Estimates, from a fitted model

Columns: ML-estimated θ_D [K]; ML-estimated heat conductivity [W/(m K)]; ML-estimated polycrystalline bulk modulus [GPa]; ML-estimated formation energy [eV/atom]
AuRhLa | 192 15.3 110 -0.75
MgZn2Se3 | 264 4.14 59 -1.07
Cu3Co1.9Fe0.1O6 | 410 6.2 171 -1.03
ZrIrB | 360 15.3 237 -0.90
K0.95Ni0.93Co0.93Se2 | 196 2.88 35.7 -0.63
Zn2SiSe4 | 256 2.28 48.6 -0.76
MgGeRh | 327 22.1 111 -0.59
YbSi2Rh | 291 13.8 134 -0.89